Estimates for ideal, clean interfaces

With surrogate r²SCAN+rVV10, we obtain for I4/mcm Ta2Ni(110) on Pnma Co2Si(001) a work of separation of 5.25 J/m². Calculations on Pm-3m FeNi3(111) on P63/mmc MnBi(10-10) with surrogate r²SCAN+rVV10 yield a work of separation of 2.31 J/m². Calculations on Ar(111) covered by ZrB2(10-11) with surrogate r²SCAN+rVV10 (remark: this method failed a lab check: work of separation) yield a work of separation of 0.25 J/m². Calculations on PdSb2(100) covered by ZrW2(111) with surrogate r²SCAN+rVV10 yield a work of separation of 3.38 J/m². Calculations on Fm-3m Rb2S(110) on R3m BaTiO3(11-20) with surrogate r²SCAN+rVV10 yield a work of separation of 0.82 J/m². With surrogate r²SCAN+rVV10, we obtain for β-NaFeO2-structured LiGaO2(100) with a Pd(001) overlayer (remark: this method failed a lab check: a work of adhesion's change between two substrates) a work of separation of 1.81 J/m². With surrogate r²SCAN+rVV10, we obtain for Fd-3m HfMo2(111) on C2/m Nb6C5(11-1) a work of separation of 4.32 J/m². With surrogate r²SCAN+rVV10, we obtain for P63/mmc Co(0001) on P63/mmc Tl(10-10) a work of separation of 1.99 J/m². Calculations on TiO2(101) [I41/amd] covered by Pd7Se4(010) with surrogate r²SCAN+rVV10 (remark: this method failed a lab check: work of separation) yield a work of separation of 0.73 J/m². With surrogate r²SCAN+rVV10, we obtain for Zr-ended aluminium diboride-structured ZrB2(0001) with a Be(0001) overlayer (remark: this method has passed no lab check, and failed one on pairs that react) a work of separation of 3.95 J/m². Calculations on Ta3N5(001) covered by Nb6C5(110) with surrogate r²SCAN+rVV10 (remark: this method failed a lab check: work of separation) yield a work of separation of 3.63 J/m². With surrogate r²SCAN+rVV10, we obtain for SnO(001) covered by SrCaSn(001) a work of separation of 0.47 J/m².